Output of a DFT surrogate (not calculations)

hexagonal Ca2Zn3Ge [P-6m2, no. 187]
functional: ML-r2SCAN+rVV10
heat of formation: -0.42 eV per atom